Estimates, from a fitted model

compound | ML-estimated band gap E_g [eV]
GeTeSe 1.06
Na0.475Tl0.025GePb1.75S4 2.06
Li2ZnSi0.06Ge0.94Se4 2.11
BaCu2GeO4 (Ama2) 2.51
Ge4H8N2O5 4.27
SrLiScS3 3.03
Ho0.25In1.75Se3 1.59
KTm2CuSe4 1.70
AgIn0.94Sn0.06O2 2.98
Lu0.99Ce0.01PO4 (I41/amd) 8.74
La3MoCl3O6 3.36
Ba2Al2Se2S3 3.56
GaAg(MnS3)2 1.86
ScAgS2 (R-3m, rhombohedral) 2.12
RbSn0.09Ge0.91Br3 2.47
Sc3PS5Br2 2.19